Machine-learning estimates, not calculations

Formula, Symmetry, System, Functional, Remark, Result
rock-salt MgO, -, C at a site normally held by Mg adjacent to a vacant Mg site, surrogate HSE06, shallow levels aren't counted, thermodynamic charge transition level (-2/-3) from the valence band 6.37 eV
"SiGe, ordered as zinc blende (the real alloy is random)", -, Bi_Ge-Li_i pair, ML-predicted HSE06, shallow levels aren't counted, position of the +2/0 level above the VBM 0.88 eV
silicon, -, nearest-neighbour pair of Au on the Si sublattice and a single Cu interstitial, surrogate HSE06, shallow levels aren't counted, transition level above valence band (+1/0) 0.31 eV
monoclinic ZrO2, -, Ga occupying one Zr site as a nearest neighbour of the O_i defect, ML-HSE06, shallow levels aren't counted, location of ε(+2/+1) above the valence band edge 0.54 eV
β-Ga2O3, C2/m, Na_Ga-K_i complex, ML-HSE06, shallow levels aren't counted, transition level above valence band (0/-1) 1.02 eV
cubic Sc2O3, Ia-3, calcium in place of one scandium atom next to substitutional calcium on the scandium sublattice, ML-HSE06, shallow levels aren't counted, "+1/0 level, VBM-referenced 0.52 eV"
3C-SiC, F-43m, complex of substitutional Lu on the C sublattice and Zn replacing a C atom, ML-predicted HSE06, shallow levels aren't counted, ε(0/-1) referenced to the valence band edge 1.65 eV
α-Al2O3, -, Li substituting for Al and substitutional Si on the O site side by side, surrogate HSE06, shallow levels aren't counted, ε(0/-1) referenced to the valence band edge 4.26 eV
rhombohedral LaAlO3, -, Cd-on-Al substitution in the first coordination shell of the Re-on-La substitution, estimated HSE06, shallow levels aren't counted, "+2/+1 level, VBM-referenced 1.83 eV"
α-quartz SiO2, P3221, "interstitial O next to interstitial vanadium (V, which isn't a vacancy)", ML-predicted DFT-HSE06, shallow levels aren't counted, E(+/2+) - E_VBM 0.86 eV
wurtzite GaN, -, nearest-neighbour configuration of one Zr atom in place of a host Ga atom and Fe substituting for Ga, ML-predicted HSE06, shallow levels aren't counted, +1/0 ionization level above the VBM 2.13 eV
monoclinic HfO2, P21/c, "extra, interstitial C atom beside Ca on the Hf site", estimated HSE06, shallow levels aren't counted, transition level above valence band (-3/-4) 4.26 eV
bixbyite In2O3, -, W substituting for In directly beside a single Hf atom replacing In, estimated HSE06, shallow levels aren't counted, +4/+3 ionization level above the VBM 2.22 eV
cuprite (Cu2O), -, Mg on the Cu site next to a Mo_Cu substitution, surrogate HSE06, shallow levels aren't counted, position of the +1/0 level above the VBM 1.33 eV
tetragonal SrTiO3, -, nearest-neighbour pair of Ge occupying one Sr site and substitutional La on the Sr site, estimated HSE06, shallow levels aren't counted, energy of the +1/-1 transition above the valence band top 3.3 eV
ZB InP, -, vanadium at an interstitial site neighboring a Sn atom occupying an In lattice site, ML-predicted HSE06, shallow levels aren't counted, (3+/4+) defect level above the top of the valence band 0 eV
tungstenite (WS2), P63/mmc, Hf_W substitutional defect next to Ca on the W sublattice, ML-predicted HSE06, shallow levels aren't counted, ε(-1/-2) referenced to the valence band edge 0.76 eV
rutile TiO2, P42/mnm, Ta on Ti's site next to interstitial Cr, surrogate HSE06, shallow levels aren't counted, "+5/+4 level, VBM-referenced 0.14 eV"
HfZrO4, Pc, "Mg on Hf's site next to interstitial Mn, an ordered alloy", estimated HSE06, shallow levels aren't counted, transition level above valence band (0/-1) 3.39 eV
wurtzite ZnO, -, substitutional C on the O site immediately neighbouring the Zn_i defect, estimated HSE06, shallow levels aren't counted, transition level above valence band (+1/0) 2.4 eV
zinc-blende GaP, -, C on P's site next to interstitial Cr, ML-HSE06, shallow levels aren't counted, +1/0 ionization level above the VBM 0.65 eV
wurtzite AlN, -, Na at an Al site paired with a H interstitial, ML-HSE06, shallow levels aren't counted, transition level above valence band (-1/-3) 4.81 eV
bulk hexagonal BN, -, Be on B's site next to S on N's site, estimated HSE06, shallow levels aren't counted, ε(+1/0) − E_V 0.13 eV
β-Si3N4, -, B on Si's site next to Sn on Si's site, estimated HSE06, shallow levels aren't counted, ε(0/-1) − E_V 0.9 eV
InGaZnO4, P2/m, "Sr on the Zn sublattice and substitutional Mg on the Ga site side by side, an ordered alloy", estimated HSE06, shallow levels aren't counted, 0/-1 ionization level above the VBM 0.63 eV
C, Fd-3m, single Fe interstitial and one N atom in place of a host C atom side by side, surrogate HSE06, shallow levels aren't counted, energy of the +1/0 transition above the valence band top 3.21 eV